Surrogate-model predictions

Crystal & Method & Remark & Work of separation W$_{sep}$ [J m⁻²] \\
\hline
orthorhombic BaPd(010)/bcc Li(100) & estimated r²SCAN+rVV10 & - & 0.66 \\
cubic ZrMo$_2$(100)/pyrochlore Bi$_2$Ir$_2$O$_7$(100) & estimated r²SCAN+rVV10 & - & 5.56 \\
body-centered tetragonal In(110)/trirutile MgSb$_2$O$_6$(100) & estimated r²SCAN+rVV10 & this method failed a lab check: work of separation & 1.25 \\
fcc Al(111)/wurtz-stannite Cu$_2$MgSiS$_4$(010) & estimated r²SCAN+rVV10 & this method failed a lab check: work of separation & 0.72 \\
cubic TaIr$_3$(100)/tetragonal Cu$_2$S(101) & estimated r²SCAN+rVV10 & this method failed a lab check: work of separation & 3.32 \\
hexagonal Mg(10-10)/tetragonal Ir$_3$Si(001) & estimated r²SCAN+rVV10 & - & 3.84 \\
orthorhombic Cu$_3$Sn(021)/cubic Fe(110) & estimated r²SCAN+rVV10 & - & 3.07 \\
pyrite-type PdAs$_2$(111)/hexagonal Sr(10-10) & estimated r²SCAN+rVV10 & - & 2.65 \\
fcc Ac(100)/rock-salt MgO(100) & estimated r²SCAN+rVV10 & this method failed a lab check: work of separation & 0.45 \\
Cmcm CaAg(001) on Fm-3m KH(110) & estimated r²SCAN+rVV10 & this method failed a lab check: work of separation & 0.84 \\
Fm-3m TiC(100) on P-4m2 HgCdTe2(100) [zincblende (110)] & estimated r²SCAN+rVV10 & this method failed a lab check: work of separation & 0.47 \\
columbite MgNb$_2$O$_6$(100)/cubic Si(110) & estimated r²SCAN+rVV10 & - & 1.07 \\
hexagonal Zr(10-11)/cubic NiAl(110) & estimated r²SCAN+rVV10 & - & 3.59 \\
orthorhombic Zr$_2$Se(100)/tetragonal ZrO$_2$(100) & estimated r²SCAN+rVV10 & this method failed a lab check: work of separation & 1.36 \\
cubic PrB$_6$(111)/cubic HoTl(111) & estimated r²SCAN+rVV10 & - & 1.84 \\
α-Pt$_2$Si(112)/trigonal La$_2$O$_3$(01-11) & estimated r²SCAN+rVV10 & this method failed a lab check: work of separation & 1.14 \\
cubic LaMg(111)/hexagonal Zr(10-11) & estimated r²SCAN+rVV10 & - & 2.17 \\
α-V$_3$S(110)/β-Mo$_2$N(001) & estimated r²SCAN+rVV10 & - & 3.17 \\
hexagonal NbAu$_2$(10-10)/X$_1$-La$_2$SiO$_5$(010) & estimated r²SCAN+rVV10 & this method failed a lab check: work of separation & 1.75 \\
cubic YZn(100)/rhombohedral KSmS$_2$(0001) & estimated r²SCAN+rVV10 & this method failed a lab check: work of separation & 0.65 \\
orthorhombic AuSn$_4$(001)/hexagonal Hf(10-11) & estimated r²SCAN+rVV10 & - & 2.73 \\
Mg(0001) on a zinc blende-type SiC(110) substrate & estimated r²SCAN+rVV10 & this method failed its lab check & 2.2 \\
trigonal Ti$_2$O(0001)/β′-TaRu(101) & estimated r²SCAN+rVV10 & - & 4.8 \\
orthorhombic Pd$_7$Se$_4$(100)/cubic HfC(100) & estimated r²SCAN+rVV10 & - & 2.29 \\